crystal	space group	system	theory	remark	transition level above valence band (0/-1) [eV]
KYCdSeS2	R3m, #160	H(i) defect	ML-r2SCAN+rVV10 with HSE06 band edges	further charges may be stable	1.74
Ba2Mg3F10	C2/m, #12	Ni(Mg) defect	ML-r2SCAN with HSE06 band edges	further charges may be stable	7.17
cubic ZnO2	-	Rh(O) defect	ML-r2SCAN with HSE06 band edges	further charges may be stable	2.52
Sc2(ZrN2)3	R-3c	B on N's site	ML-HSE06 hybrid DFT	further charges may be stable	1.41
AgMg2InTe4	I-42m, #121	Sn(In) defect	ML-r2SCAN+rVV10 with HSE06 band edges	further charges may be stable	1.63
MgGe2O5	P-1	Fe on Mg's site	ML-DD-RSH-CAM	further charges may be stable	6.34
Zn4CdS5	I-4m2	S vacancy	ML-r2SCAN with HSE06 band edges	further charges may be stable	2.80
alpha-B6O	-	Cl(O) defect	ML-r2SCAN with HSE06 band edges	further charges may be stable	2.89